Surrogate-model predictions

Task: estimate the ML-r²SCAN+rVV10 result for Pt3Sn(111) on LiTaO3(11−20) (lithium niobate structure) (remark: this method failed a lab check: a work of adhesion's change between two substrates).
Answer: work of separation 1.1 J/m²

Q: What does ML-r²SCAN+rVV10 give for molybdenum dioxide (001) [P42/mnm] grown on Ti5Si4(001) [P41212]?
A: The work of separation is 3.7 J/m².

Task: estimate the ML-r²SCAN+rVV10 result for dirhodium phosphide (100) [Fm-3m] grown on Zr3Te(110) [I-4].
Answer: work of separation 5.5 J/m²

Task: estimate the ML-r²SCAN+rVV10 result for R-3c Ni3C(01-12) on Pnma GdAlO3(110) (remark: this method failed a lab check: work of separation).
Answer: work of separation 1.9 J/m²

Q: What does ML-r²SCAN+rVV10 give for zinc tungstate (010) [P2/c] grown on barium hexafluorostannate (01-12) [R-3]?
A: The work of separation is 0.6 J/m².

Q: What does ML-r²SCAN+rVV10 give for zirconium monotelluride (10-10) [P-6m2] grown on HfGeTe4(010) [Cmc21] (remark: this method failed a lab check: work of separation)?
A: The work of separation is 0.3 J/m².

Task: estimate the ML-r²SCAN+rVV10 result for RuAl(110) on Sb2O3(100) (valentinite structure) (remark: this method failed a lab check: a work of adhesion's change between two substrates).
Answer: work of separation 0.8 J/m²

Q: What does ML-r²SCAN+rVV10 give for F-43m InP(100) on Cmce LaOS(201)?
A: The work of separation is 1 J/m².

Task: estimate the ML-r²SCAN+rVV10 result for chromium monoboride (010) [Cmcm] grown on tin dioxide (110) [P42/mnm] (remark: this method failed a lab check: work of separation).
Answer: work of separation 2.5 J/m²

Task: estimate the ML-r²SCAN+rVV10 result for HfIr3(100) [Pm-3m] grown on terbium monotelluride (100) [Fm-3m].
Answer: work of separation 3 J/m²

Q: What does ML-r²SCAN+rVV10 give for Pnma NiGe(001) on I222 Ag2BaSnS4(010) (remark: this method failed a lab check: work of separation)?
A: The work of separation is 0.9 J/m².

Task: estimate the ML-r²SCAN+rVV10 result for I4/mcm Co2B(101) on Pna21 ZnSiN2(100) (remark: this method failed a lab check: work of separation).
Answer: work of separation 2.7 J/m²

Task: estimate the ML-r²SCAN+rVV10 result for rhodium silicide (111) [P213] grown on trititanium aluminide (0001) [P63/mmc].
Answer: work of separation 4.4 J/m²

Task: estimate the ML-r²SCAN+rVV10 result for ErNiSb(110) [F-43m] grown on cadmium germanium arsenide (101) [I-42d].
Answer: work of separation 1.5 J/m²

Task: estimate the ML-r²SCAN+rVV10 result for I-42d ZnSnAs2(100) on I-42d CdGeAs2(100).
Answer: work of separation 1 J/m²

Task: estimate the ML-r²SCAN+rVV10 result for V3Sb(100) [Pm-3n] grown on beryllium sulfide (100) [F-43m] (remark: this method failed a lab check: work of separation).
Answer: work of separation 2.5 J/m²